GaHTeOF4 (space group P21); ML-r2SCAN; largest gap in the phonon spectrum: 2140 cm-1
BiErO₄ (space group No. 98); ML-r2SCAN+U; largest gap in the phonon spectrum: 62 cm-1
AsCu₂HO₅ (space group No. 1); ML-r2SCAN; largest gap in the phonon spectrum: 2492 cm-1
Nb₅Ti (space group No. 65); ML-r2SCAN; largest gap in the phonon spectrum: 0 cm-1
NbO₄Sc (space group No. 12); ML-r2SCAN; largest gap in the phonon spectrum: 9 cm-1
triclinic Ag₂Mo₂O₇; ML-r2SCAN; largest gap in the phonon spectrum: 89 cm-1
RhSi3 (space group Im-3); ML-r2SCAN; largest gap in the phonon spectrum: 13 cm-1
LaNbO₄ (space group No. 15); ML-r2SCAN; largest gap in the phonon spectrum: 93 cm-1
In₂IrLaO₈ (space group No. 65); ML-r2SCAN; largest gap in the phonon spectrum: 23 cm-1
Mn2VS4 (space group C2/m); ML-r2SCAN; largest gap in the phonon spectrum: 1 cm-1
AlBeGaSSe₃ (space group No. 1); ML-r2SCAN+rVV10; largest gap in the phonon spectrum: 91 cm-1
CuNi₃ (space group No. 123); ML-r2SCAN; largest gap in the phonon spectrum: 0 cm-1
HoMoB4 (space group Pbam); ML-r2SCAN; largest gap in the phonon spectrum: 89 cm-1
Dy2CrAsP2 (space group C2/m); ML-r2SCAN; largest gap in the phonon spectrum: 22 cm-1
B₂GaO₆Y (space group No. 148); ML-r2SCAN; largest gap in the phonon spectrum: 256 cm-1
Ce6Pu2ThS18 (space group P-6c2); ML-r2SCAN; largest gap in the phonon spectrum: 13 cm-1
In₃O₄ (space group No. 15); ML-r2SCAN+U; largest gap in the phonon spectrum: 3 cm-1
Al₃MgN₅Sn (space group No. 20); ML-r2SCAN; largest gap in the phonon spectrum: 18 cm-1
Zr3Sn (space group Pmna); ML-r2SCAN; largest gap in the phonon spectrum: 0 cm-1
Be₂O₇SiY₂ (space group No. 113); ML-r2SCAN; largest gap in the phonon spectrum: 67 cm-1
AlRuS₈Sr₄ (space group No. 65); ML-r2SCAN; largest gap in the phonon spectrum: 20 cm-1
As₇Ga₈NNi₁₆ (space group No. 58); ML-r2SCAN; largest gap in the phonon spectrum: 85 cm-1
NaO₄RbS (space group No. 159); ML-r2SCAN; largest gap in the phonon spectrum: 393 cm-1
KP (space group No. 61); ML-r2SCAN+rVV10; largest gap in the phonon spectrum: 76 cm-1